{"formula": "CsSrYBr6 (cesium strontium yttrium bromide)", "sg": "P-31c", "xc": "ML-r2SCAN with spin–orbit coupling", "spin-splitting coefficient α for conduction electrons [eV Å]": 0.0000}
{"formula": "C3H10Cl2Fe2Cu", "sg": "Pbcm", "xc": "ML-r2SCAN with spin–orbit coupling", "spin-splitting coefficient α for conduction electrons [eV Å]": 0.0000}
{"formula": "antiperovskite HNa3Te", "xc": "ML-r2SCAN with spin–orbit coupling", "spin-splitting coefficient α for conduction electrons [eV Å]": 0.0000}
{"formula": "NaB6C6As12H30I", "sg": "R-3", "xc": "ML-r2SCAN with spin–orbit coupling", "spin-splitting coefficient α for conduction electrons [eV Å]": 0.0000}
{"formula": "As2F3Mg3SbSr3", "sg": "Cm", "xc": "ML-r2SCAN with spin–orbit coupling", "spin-splitting coefficient α for conduction electrons [eV Å]": 0.0992}
{"formula": "F3SeSr3", "sg": "R-3", "xc": "ML-r2SCAN with spin–orbit coupling", "spin-splitting coefficient α for conduction electrons [eV Å]": 0.0000}
{"formula": "KTlI2 (potassium thallium iodide)", "sg": "P4/mmm", "xc": "ML-r2SCAN with spin–orbit coupling", "spin-splitting coefficient α for conduction electrons [eV Å]": 0.0000}
{"formula": "CdMgO11ScV3", "sg": "P-1", "xc": "ML-r2SCAN with spin–orbit coupling", "spin-splitting coefficient α for conduction electrons [eV Å]": 0.0000}
{"formula": "O8P2PaW", "sg": "P-3m1", "xc": "ML-r2SCAN with spin–orbit coupling", "spin-splitting coefficient α for conduction electrons [eV Å]": 0.0000}
{"formula": "Ag(AsF6)F", "sg": "Pnma", "xc": "ML-r2SCAN with spin–orbit coupling", "spin-splitting coefficient α for conduction electrons [eV Å]": 0.0000}
{"formula": "CaH12C10S6O4", "sg": "P-1", "xc": "ML-r2SCAN with spin–orbit coupling", "spin-splitting coefficient α for conduction electrons [eV Å]": 0.0000}
{"formula": "BePdS2 (beryllium palladium sulfide)", "sg": "C2/c", "xc": "ML-r2SCAN with spin–orbit coupling", "spin-splitting coefficient α for conduction electrons [eV Å]": 0.0000}
{"formula": "Zn15RhO16", "sg": "Cm", "xc": "ML-r2SCAN with spin–orbit coupling", "spin-splitting coefficient α for conduction electrons [eV Å]": 0.0719}
{"formula": "AlSnRhCl8 (aluminum tin rhodium chloride)", "sg": "C2/m", "xc": "ML-r2SCAN with spin–orbit coupling", "spin-splitting coefficient α for conduction electrons [eV Å]": 0.0000}
{"formula": "Mg4O9Sb2", "sg": "P-3c1", "xc": "ML-r2SCAN with spin–orbit coupling", "spin-splitting coefficient α for conduction electrons [eV Å]": 0.0000}
{"formula": "NaRbHfF6 (sodium rubidium hafnium fluoride)", "sg": "P-31c", "xc": "ML-r2SCAN with spin–orbit coupling", "spin-splitting coefficient α for conduction electrons [eV Å]": 0.0000}